Estimates for ideal, clean interfaces

compound & theory & remark & work of separation [J/m²] \\
\hline
Pm-3m ZrIr3(100) on Pmc21 InGaN2(110) [wurtzite (10-10)] & estimated r2SCAN+rVV10 & this method failed a lab check: work of separation & 3 \\
tetragonal NbIr(110) deposited on cubic copper(111) & estimated r2SCAN+rVV10 & - & 3.9 \\